Estimates for ideal, clean interfaces

[ML-estimated r2SCAN+rVV10] Fm-3m VN(100) on P-31c Ti6O(0001): work of separation = 4.18 J/m²
[ML-estimated r2SCAN+rVV10] orthorhombic InI(010) with a tetragonal TiAlN2(110) [rock salt (100)] overlayer (remark: this method failed a lab check: work of separation): work of separation = 0.6 J/m²
[ML-estimated r2SCAN+rVV10] Pm-3m LuPd(100) on C2/c LaNbO4(110) (remark: this method failed a lab check: work of separation): work of separation = 1.52 J/m²
[ML-estimated r2SCAN+rVV10] trigonal HfTe2(0001) with a hexagonal Co(10-10) overlayer: work of separation = 1.01 J/m²
[ML-estimated r2SCAN+rVV10] fcc Pt(110) with an orthorhombic LaRh(111) overlayer: work of separation = 4.23 J/m²
[ML-estimated r2SCAN+rVV10] cubic NdSe(100) with a rock-salt ThSe(100) overlayer: work of separation = 1.47 J/m²
[ML-estimated r2SCAN+rVV10] hexagonal Mo2GaC(0001) with a CrB-type NiB(111) overlayer: work of separation = 4.94 J/m²
[ML-estimated r2SCAN+rVV10] cubic LaRh2(111) with a bcc W(110) overlayer: work of separation = 3.53 J/m²
[ML-estimated r2SCAN+rVV10] orthorhombic SrCO3(100) with a fcc Pd(111) overlayer (remark: this method failed a lab check: work of separation): work of separation = 0.8 J/m²
[ML-estimated r2SCAN+rVV10] tetragonal NbTe4(111) with a C15 HfMo2(111) overlayer: work of separation = 3.17 J/m²
[ML-estimated r2SCAN+rVV10] interface between Ru(0001) and Sc-terminated aluminium diboride-type ScB2(0001) (remark: this method has passed no lab check, and failed one on pairs that react): work of separation = 4.57 J/m²
[ML-estimated r2SCAN+rVV10] D022 NbGa3(001) with an A15 Nb3Au(111) overlayer: work of separation = 3.41 J/m²
[ML-estimated r2SCAN+rVV10] rhombohedral Sb2TeSe2(0001) with a trigonal SrMg2N2(0001) overlayer: work of separation = 0.48 J/m²
[ML-estimated r2SCAN+rVV10] η′-Cu6Sn5(001) with a tetragonal WSi2(101) overlayer: work of separation = 2.26 J/m²
[ML-estimated r2SCAN+rVV10] CsCl-type TlCl(110) with a D03 Fe3Si(110) overlayer (remark: this method failed a lab check: work of separation): work of separation = 0.95 J/m²
[ML-estimated r2SCAN+rVV10] fluorite CaF2(110) with a TiSi2(021) [Cmcm] overlayer (remark: this method failed a lab check: work of separation): work of separation = 0.39 J/m²
[ML-estimated r2SCAN+rVV10] hexagonal Sc5Ge3(10-10) with an orthorhombic TiGe2(111) overlayer: work of separation = 2.67 J/m²
[ML-estimated r2SCAN+rVV10] rhombohedral FeBO3(0001) with a rhombohedral TlBiTe2(01-12) overlayer: work of separation = 1.16 J/m²
[ML-estimated r2SCAN+rVV10] cubic SrHg(100) with a C15 NdPt2(100) overlayer: work of separation = 2.34 J/m²
[ML-estimated r2SCAN+rVV10] hexagonal Ta3AlC2(0001) with a tetragonal TiSb2(112) overlayer: work of separation = 3.53 J/m²
[ML-estimated r2SCAN+rVV10] hexagonal Ti2InN(10-10) with a rhombohedral PdCoO2(01-12) overlayer: work of separation = 2.16 J/m²
[ML-estimated r2SCAN+rVV10] hexagonal TaS2(0001) with a cubic LaTe(100) overlayer: work of separation = 1.87 J/m²
[ML-estimated r2SCAN+rVV10] WC-type MoP(10-11) with a trigonal NiTe2(0001) overlayer: work of separation = 1.7 J/m²
[ML-estimated r2SCAN+rVV10] delafossite PtCoO2(11-20) with a hcp Os(0001) overlayer: work of separation = 3.17 J/m²